ML estimates for known or invented materials

Task: estimate the ML-r2SCAN with HSE06 band edges result for Ti3Cu4 on InP(110) (remark: this method failed a lab check).
Answer: n-type Schottky barrier 0.26 eV

Task: estimate the ML-r2SCAN with HSE06 band edges result for the interface between HfRh3 and AlGaN2 (000-1) (remark: this method failed a lab check).
Answer: n-type Schottky barrier 2.02 eV

Task: estimate the ML-r2SCAN with HSE06 band edges result for the interface between Ta3Au and AlGaN2 (000-1) (remark: this method failed a lab check).
Answer: n-type Schottky barrier 1.79 eV

Q: What does ML-r2SCAN with HSE06 band edges give for PdCu on AlN(10-10) (remark: this method failed a lab check)?
A: The n-type Schottky barrier is 3.34 eV.

Q: What does ML-r2SCAN with HSE06 band edges give for the interface between TaIr and c-BN (001) (remark: this method failed a lab check)?
A: The n-type Schottky barrier is 3.33 eV.

Task: estimate the ML-r2SCAN with HSE06 band edges result for the interface between NbN and c-BN (001) (remark: this method failed a lab check).
Answer: n-type Schottky barrier 3.68 eV

Q: What does ML-r2SCAN with HSE06 band edges give for the interface between MgEr and GaAs (110) (remark: this method failed a lab check; 4f levels left out)?
A: The n-type Schottky barrier is 0.48 eV.

Task: estimate the ML-r2SCAN with HSE06 band edges result for the interface between Tm and AlN (000-1) (remark: this method failed a lab check; 4f levels left out).
Answer: n-type Schottky barrier 1.85 eV

Task: estimate the ML-r2SCAN with HSE06 band edges result for the interface between Gd5Si3 and AlN (0001) (remark: this method failed a lab check; 4f levels left out).
Answer: n-type Schottky barrier 2.02 eV

Task: estimate the ML-r2SCAN with HSE06 band edges result for the interface between NiP and AlGaN2 (0001) (remark: this method failed a lab check).
Answer: n-type Schottky barrier 1.83 eV

Q: What does ML-r2SCAN with HSE06 band edges give for the interface between Pd3B and H-terminated diamond (001) (remark: this method failed a lab check)?
A: The n-type Schottky barrier is 4.87 eV.

Task: estimate the ML-r2SCAN with HSE06 band edges result for the interface between HfAl3 and AlGaN2 (0001) (remark: this method failed a lab check).
Answer: n-type Schottky barrier 1.14 eV

Q: What does ML-r2SCAN with HSE06 band edges give for the interface between MgIn and AlP (001) (remark: this method failed a lab check)?
A: The n-type Schottky barrier is 0.54 eV.

Task: estimate the ML-r2SCAN with HSE06 band edges result for the interface between Fe3Si and GaN (10-10) (remark: this method failed a lab check).
Answer: n-type Schottky barrier 0.95 eV

Q: What does ML-r2SCAN with HSE06 band edges give for the interface between Rh2Sb and 4H-SiC (0001) (remark: this method failed a lab check)?
A: The n-type Schottky barrier is 1.37 eV.

Task: estimate the ML-r2SCAN with HSE06 band edges result for MoIr on AlGaSb2(110) (remark: this method failed a lab check).
Answer: n-type Schottky barrier 0.39 eV

Task: estimate the ML-r2SCAN with HSE06 band edges result for the interface between ZrNi2Si2 and ZnSe (001) (remark: this method failed a lab check).
Answer: n-type Schottky barrier 1.15 eV

Q: What does ML-r2SCAN with HSE06 band edges give for AuIn2 on GaP(001) (remark: this method failed a lab check)?
A: The n-type Schottky barrier is 1.42 eV.

Q: What does ML-r2SCAN with HSE06 band edges give for Y2In on ZnSe(110) (remark: this method failed a lab check)?
A: The n-type Schottky barrier is 0.31 eV.

Task: estimate the ML-r2SCAN with HSE06 band edges result for Rh3Se8 on Si(110) (remark: this method failed a lab check).
Answer: n-type Schottky barrier 0.37 eV

Task: estimate the ML-r2SCAN with HSE06 band edges result for the interface between PtSi and diamond (110) (remark: this method failed a lab check).
Answer: n-type Schottky barrier 4.41 eV

Q: What does ML-r2SCAN with HSE06 band edges give for the interface between TiGe2 and 3C-SiC (001) (remark: this method failed a lab check)?
A: The n-type Schottky barrier is 0.33 eV.

Task: estimate the ML-r2SCAN with HSE06 band edges result for Ni2Ga3 on c-BN(110) (remark: this method failed a lab check).
Answer: n-type Schottky barrier 2.56 eV

Q: What does ML-r2SCAN with HSE06 band edges give for the interface between Au3Cu and InAlAs2 (001) (remark: this method failed a lab check)?
A: The n-type Schottky barrier is 0.70 eV.

Q: What does ML-r2SCAN with HSE06 band edges give for the interface between TiRe and GaN (000-1) (remark: this method failed a lab check)?
A: The n-type Schottky barrier is 0.89 eV.

Task: estimate the ML-r2SCAN with HSE06 band edges result for the interface between ZrCr2 and Si (111), with interfacial Sn (remark: this method failed a lab check).
Answer: n-type Schottky barrier 0.33 eV

Q: What does ML-r2SCAN with HSE06 band edges give for Sc2Sb on BP(110) (remark: this method failed a lab check)?
A: The n-type Schottky barrier is 1.27 eV.

Q: What does ML-r2SCAN with HSE06 band edges give for CrP2 on diamond(001) (remark: this method failed a lab check)?
A: The n-type Schottky barrier is 4.04 eV.

Q: What does ML-r2SCAN with HSE06 band edges give for the interface between Ni3B and InGaAs2 (001) (remark: this method failed a lab check)?
A: The n-type Schottky barrier is 0.03 eV.

Task: estimate the ML-r2SCAN with HSE06 band edges result for the interface between RuB2 and AlAs (001) (remark: this method failed a lab check).
Answer: n-type Schottky barrier 0.81 eV

Task: estimate the ML-r2SCAN with HSE06 band edges result for Ti4P3 on ZnO(10-10) (remark: this method failed a lab check).
Answer: n-type Schottky barrier -0.21 eV

Task: estimate the ML-r2SCAN with HSE06 band edges result for the interface between TaSi2 and c-BN (110) (remark: this method failed a lab check).
Answer: n-type Schottky barrier 2.86 eV